Estimated by a model fitted to DFT

P6/mmm VB2(10-12) on R-3m Cs2O(0001) / ML-estimated r2SCAN+rVV10 (remark: this method failed a lab check: work of separation) / interfacial work of separation: 0.67 J m⁻²